formula, symmetry, system, method, remark, result
interface between Pt(001) and ZnWO4(010) (wolframite type), -, -, ML-r2SCAN+rVV10 with HSE06 band edges, -, E_c − E_F at the interface 1.19 eV
TiZn2Ga, P4/mmm, -, ML-r2SCAN meta-GGA, -, formation energy from the elements -0.36 eV/atom
ScIn2CrS6, R3, -, ML-HSE06 hybrid DFT, -, optical permittivity ε_opt 7.74
amorphous Ti70Si18Ni12 oxide, -, -, ML-r2SCAN+rVV10, a learned potential made the glass, mass density 3.68 g cm⁻³
ErH2/CdSe(0001) Schottky junction, -, -, ML-r2SCAN meta-GGA, -, interfacial energy σ -1.14 J/m2
Ba2Ge3O8, I4/mmm, -, ML-r2SCAN meta-GGA, without LO-TO splitting, top zone-centre optical mode 797 cm-1
CaPbF6, Fm-3m, -, ML-HSE06 hybrid DFT, -, optical permittivity ε_opt 1.91
Ge3MoO6, R-3, -, ML-r2SCAN+U, -, shear modulus of elasticity 47.8 GPa
melt-quenched amorphous Se0.62Zn0.23S0.15, -, -, ML-r2SCAN with HSE06's shift, a learned potential made the glass; this method failed a lab check, predicted Tauc optical gap 1.52 eV
Zn4TiN4, P-1, Co on Ti's site, ML-HSE06 hybrid DFT, further charges may be stable, acceptor ionization energy (-/0) 0.89 eV
amorphous Si90Co10 oxynitride with 48% N, -, -, ML-r2SCAN meta-GGA, a learned potential made the glass, static relative permittivity 6.66
Pd2Co2Ga(001) surface, Immm, -, ML-r2SCAN meta-GGA, -, E_vac − E_F 4.53 eV
SrInSn, P63/mmc, -, ML-r2SCAN meta-GGA, -, predicted E_g 0.00 eV
NaRb2Ag3Bi2, R-3m, -, ML-HSE06 hybrid DFT, -, predicted E_g 1.28 eV
Zr2Pd3PtSi4, Pmm2, -, ML-HSE06 hybrid DFT, -, predicted E_g 0.00 eV
Rb2Sr5F12(0001) surface, R-3m, -, ML-r2SCAN+rVV10, -, IP 6.24 eV